Predictions of a model fitted to DFT for possibly hypothetical materials (not first-principles results):

[ML-r²SCAN] RaSiSe₃ (space group #62): shear modulus = 14.3 GPa